A fitted model's guesses for known or invented materials (not simulated directly):

When LaTlH<sub>3</sub>SBr<sub>5</sub> (space group P-1) is calculated with ML-r²SCAN and r²SCAN+rVV10, the static relative permittivity is 9.4. We ran ML-r²SCAN+U and HSE06 on Ba2P2O7 (space group Pnma) and found that its static relative permittivity is 8.5. When Be<sub>3</sub>MnFe<sub>8</sub>O<sub>16</sub> (space group P-4m2) is calculated with ML-r²SCAN+U, with HSE06's ε∞, the static relative permittivity is 15.0. We ran ML-r²SCAN on LiSbTe<sub>2</sub> (space group C2/c) and found that its static relative permittivity is 109. We ran ML-r²SCAN+U and HSE06 on CoSO<sub>4</sub> (space group Pnma) and found that its static relative permittivity is 7.7. We ran ML-r²SCAN and HSE06 on Sr2EuTaO6 (space group R-3) and found that its static relative permittivity is 31.2. We ran ML-r²SCAN on La8PbSrSi6O26 (space group P3) and found that its static relative permittivity is 21.9. We ran ML-r²SCAN on BaZr<sub>2</sub>F<sub>10</sub> (space group C2/c) and found that its static relative permittivity is 9.1. When Ti<sub>3</sub>O<sub>3</sub>N<sub>2</sub> (space group Cm) is calculated with ML-r²SCAN, the static relative permittivity is 39.2. We ran ML-r²SCAN and r²SCAN+rVV10 on Lu6Be3Te4Se8 (space group I4) and found that its static relative permittivity is 14.1. When ZnMnIn2O6 (space group R3) is calculated with ML-r²SCAN+U and HSE06, the static relative permittivity is 15.5. We ran ML-r²SCAN and HSE06 on Sr4V3PO14 (space group Pm) and found that its static relative permittivity is 10.2. When K2NaHo6AsPd3O16 (space group P1) is calculated with ML-r²SCAN, the static relative permittivity is 14.3. When RbBaCaH<sub>3</sub>S (space group P4/nmm) is calculated with ML-r²SCAN, the static relative permittivity is 10.3. We ran ML-r²SCAN on ZnGaCu3O5 (space group P2/c) and found that its static relative permittivity is 12.4. We ran ML-r²SCAN+U and HSE06 on Be2CoCu6O7 (space group C2/c) and found that its static relative permittivity is 9.1. We ran ML-r²SCAN on Ca<sub>2</sub>SiS<sub>4</sub> (space group Fddd) and found that its static relative permittivity is 9.4. We ran ML-r²SCAN+rVV10 on Na<sub>2</sub>BeSnS<sub>4</sub> (space group C2) and found that its static relative permittivity is 9.7. When ZnWO<sub>4</sub> (space group P2<sub>1</sub>/c) is calculated with ML-r²SCAN+U, the static relative permittivity is 64.3. When Na<sub>2</sub>PO<sub>3</sub>F (space group C2/c) is calculated with ML-r²SCAN, the static relative permittivity is 5.20. When AgGaS2 (space group I-42d) is calculated with ML-HSEsol, the static relative permittivity is 8.4. We ran ML-r²SCAN and r²SCAN+rVV10 on Cs<sub>2</sub>Au<sub>2</sub>SnS<sub>4</sub> (space group Fddd) and found that its static relative permittivity is 8.0. When Ba<sub>2</sub>AlS<sub>4</sub> (space group P-1) is calculated with ML-r²SCAN and r²SCAN+rVV10, the static relative permittivity is 11.2. We ran ML-r²SCANh on Al2O2(O2) (space group Pmma) and found that its static relative permittivity is 8.0.